Machine-learning estimates.

Calculations on Y2Zn16In in R3m with ML-r²SCAN yield a modulus of rigidity (G) of 61 GPa.

With ML-r²SCAN+rVV10 with HSE06 band edges, we obtain for monolayer GeSe on Ni(111) (remark: this method failed a lab check) an n-type Schottky barrier of 0.9 eV.

Calculations on CsNaMg2As2 in P-3 with ML-HSE06+D3 yield a predicted E_gap of 1.7 eV.

With ML-r²SCAN+rVV10, we obtain for CsInSb2As2 in C2221 (temperature: 300) an average lattice thermal conductivity κ_L at 300 K without isotope scattering (Boltzmann transport equation, r2SCAN) of 1.1 W/(m K).

With ML-r²SCAN, we obtain for amorphous Sn12Se60Te28 (remark: a learned potential made the glass) a static dielectric constant of 17.

With ML-r²SCAN, we obtain for Ba2CeTiO6 in C2/m (remark: without LO-TO splitting) a maximum zone-center phonon frequency (no LO-TO splitting) of 747 cm-1.

Calculations on Ca4GeS5 in I4 with ML-HSE yield a high-frequency relative permittivity of 5.5.

Calculations on CuInTe2(001) covered by MgAl2Se4(0001) with ML-r²SCAN+rVV10 with HSE06 band edges yield a band offset VBM(MgAl2Se4) − VBM(CuInTe2) of 0.1 eV.

Calculations on a NbC(100) contact to ML ZrNCl with ML-r²SCAN+rVV10 with HSE06 band edges (remark: this method failed a lab check) yield an n-type Schottky barrier of 0.1 eV.

Calculations on Hf2NiAs in P21/m with ML-r²SCAN+rVV10 yield a bare plasma frequency ω_pl of 3.4 eV.

Calculations on a CuZn(110) coating on rock salt-type CaO(110) with ML-r²SCAN+rVV10 with HSE06 band edges yield an n-type Schottky barrier of 2.1 eV.

With ML-r²SCAN+rVV10, we obtain for a W(100) contact to ML BiOCl an energy per unit area to separate the interface into unrelaxed slabs of 1.0 J m-2.